Machine-learned estimates follow: all values approximate what the named method would give, and none is a calculation or measurement. Some random noise has been added.

Modelling Cr on Si's site next to interstitial Co in diamond cubic Si (Fd-3m) with ML-HSE06, one finds that the pair binding energy for neutral pair from neutral constituents (isolated defects minus complex) is 1.6 eV.
We report the ML-HSE06 vacancy-dopant cluster binding energy (amount by which the neutral cluster lies below all its isolated neutral parts) for a monovacancy with one Se and two B substituted in its first shell in diamond-cubic germanium (Fd-3m, #227) as about 2.60 eV.
The ML-HSE06 data give the binding energy of the complex (neutral pair from neutral constituents, positive means attraction) for S on Ge's site next to interstitial W in zinc-blende SiGe (F-43m, an ordered alloy) as 1.23 eV.
ML-HSE06 predicts the binding energy (positive if they attract) (between neutral defects) for a fluorine–chromium defect pair (F<sub>Ge</sub>–Cr<sub>i</sub>) in germanium to be 2.5 eV.
In the case of the defect in diamond-cubic Ge (Fd-3m) made by adding interstitial Zn to the N2V cluster (remark: all defects neutral), the stepwise interstitial binding energy from ML-HSE06 is about 4.12 eV.
Estimated interstitial-to-cluster binding energy for the Nb interstitial bound to the B2V complex in Si (remark: all defects neutral) (ML-HSE06): 4.1 eV.
